Estimated by a model fitted to DFT

Fm$\bar{3}$m Ca(110)/P$\bar{3}$m1 MgO$_2$H$_2$(0001) junction
functional: ML-predicted r2SCAN+rVV10
remark: this method failed a lab check: work of separation
ideal work of separation: 0.7 J/m²

Be(0001) on La2SiO5(100) (X1 oxyorthosilicate structure)
functional: ML-predicted r2SCAN+rVV10
remark: this method failed a lab check: a work of adhesion's change between two substrates
ideal work of separation: 1.11 J/m²

Pmn2$_1$ Ag$_3$PSe$_4$(110)/Fm$\bar{3}$m RbBr(100) junction
functional: ML-predicted r2SCAN+rVV10
ideal work of separation: 0.22 J/m²

Pm$\bar{3}$m SrHg(100)/Pm$\bar{3}$m CsAu(110) junction
functional: ML-predicted r2SCAN+rVV10
remark: this method failed a lab check: work of separation
ideal work of separation: 0.88 J/m²

P$\bar{6}$2m CaAgAs(10$\bar{1}$0)/I$\bar{4}$2d CuBSe$_2$(101) junction
functional: ML-predicted r2SCAN+rVV10
ideal work of separation: 1.26 J/m²

P2$_1$/m Ta$_2$Se$_3$(10$\bar{1}$)/I4$_1$md NbP(001) junction
functional: ML-predicted r2SCAN+rVV10
ideal work of separation: 2.47 J/m²

P6$_3$/mmc Tb(10$\bar{1}$0)/P4$_2$/n Nb$_3$Si(100) junction
functional: ML-predicted r2SCAN+rVV10
ideal work of separation: 3.21 J/m²

Pnma Ca$_3$SiO(001)/Pnma CaTiO$_3$(001) junction
functional: ML-predicted r2SCAN+rVV10
ideal work of separation: 1 J/m²

P4$_1$32 Ta$_3$Al$_2$C(110)/Pn$\bar{3}$m Cu$_2$O(110) junction
functional: ML-predicted r2SCAN+rVV10
remark: this method failed a lab check: work of separation
ideal work of separation: 3.16 J/m²

P4$_3$2$_1$2 Cu$_2$S(101)/C2/m Gd$_3$BiO$_3$(100) junction
functional: ML-predicted r2SCAN+rVV10
ideal work of separation: 1.14 J/m²

Pm$\bar{3}$m CoAl(110)/P6$_3$/mmc ZrNi$_3$(10$\bar{1}$0) junction
functional: ML-predicted r2SCAN+rVV10
ideal work of separation: 4.13 J/m²

Pnma MoGe$_2$(100)/Fm$\bar{3}$m Li$_2$Te(110) junction
functional: ML-predicted r2SCAN+rVV10
remark: this method failed a lab check: work of separation
ideal work of separation: 0.71 J/m²

Pm$\bar{3}$m VRh$_3$(110)/Fd$\bar{3}$m PrPt$_2$(111) junction
functional: ML-predicted r2SCAN+rVV10
ideal work of separation: 4.13 J/m²

Fm$\bar{3}$m Ca(100)/P4/mmm MnPt(110) junction
functional: ML-predicted r2SCAN+rVV10
ideal work of separation: 2.53 J/m²

Cu(111) on Si-ended Ti3SiC2(0001) (312 MAX structure)
functional: ML-predicted r2SCAN+rVV10
remark: this method has passed no lab check, and failed one on pairs that react
ideal work of separation: 3.37 J/m²

Pa$\bar{3}$ PdAs$_2$(100)/P6$_3$/mmc LaSeF(10$\bar{1}$0) junction
functional: ML-predicted r2SCAN+rVV10
remark: this method failed a lab check: work of separation
ideal work of separation: 0.61 J/m²

Cmcm ScSi(001)/P$\bar{1}$ Mg$_2$V$_2$O$_7$(001) junction
functional: ML-predicted r2SCAN+rVV10
remark: this method failed a lab check: work of separation
ideal work of separation: 1.46 J/m²

R$\bar{3}$m NiCl$_2$(0001)/Pm$\bar{3}$m KZnF$_3$(100) junction
functional: ML-predicted r2SCAN+rVV10
ideal work of separation: 0.36 J/m²

C2/c Cu$_6$Sn$_5$(001)/Fm$\bar{3}$m Th(100) junction
functional: ML-predicted r2SCAN+rVV10
ideal work of separation: 2.61 J/m²

P6$_3$/mcm Hf$_5$Si$_3$(10$\bar{1}$0)/Fm$\bar{3}$m Rh(100) junction
functional: ML-predicted r2SCAN+rVV10
ideal work of separation: 6.05 J/m²

Fm$\bar{3}$m Au(100)/Pnma TiB(001) junction
functional: ML-predicted r2SCAN+rVV10
ideal work of separation: 3.51 J/m²

I$\bar{4}$2d CuAlS$_2$(110)/R$\bar{3}$m Tl$_2$O(0001) junction
functional: ML-predicted r2SCAN+rVV10
ideal work of separation: 0.34 J/m²

C2/c Pd$_5$B$_2$(100)/I4/mcm Ta$_5$Si$_3$(101) junction
functional: ML-predicted r2SCAN+rVV10
ideal work of separation: 4.31 J/m²

Pnma Cr$_3$C(010)/Pm$\bar{3}$m FeNi$_3$(111) junction
functional: ML-predicted r2SCAN+rVV10
ideal work of separation: 5.63 J/m²

K(110) on CoSi2(111) (fluorite structure)
functional: ML-predicted r2SCAN+rVV10
remark: this method has passed no lab check, and failed one on pairs that react
ideal work of separation: 1.28 J/m²

R-3m Bi(0001) on Pnma ZrPtGe(100)
functional: ML-predicted r2SCAN+rVV10
ideal work of separation: 2.12 J/m²

Pnma MgB$_4$(101)/P4$_2$/mnm TiO$_2$(100) junction
functional: ML-predicted r2SCAN+rVV10
ideal work of separation: 1.77 J/m²

Pm$\bar{3}$m NbRh$_3$(100)/P$\bar{6}$m2 NbN(10$\bar{1}$1) junction
functional: ML-predicted r2SCAN+rVV10
ideal work of separation: 4.6 J/m²

I4/mcm CuAl2(101) on Im-3m Fe(110)
functional: ML-predicted r2SCAN+rVV10
ideal work of separation: 3.73 J/m²

Pm$\bar{3}$m YPd$_3$(111)/P6$_3$/mmc Ti$_3$Al(0001) junction
functional: ML-predicted r2SCAN+rVV10
ideal work of separation: 3.92 J/m²

I4/mmm TiH2(101) on Pmc21 AlGaN2(010) [wurtzite (10-10)]
functional: ML-predicted r2SCAN+rVV10
remark: this method failed a lab check: work of separation
ideal work of separation: 2.41 J/m²

Fm$\bar{3}$m Li$_2$Se(110)/Fd$\bar{3}$m Lu$_2$Sn$_2$O$_7$(110) junction
functional: ML-predicted r2SCAN+rVV10
ideal work of separation: 0.75 J/m²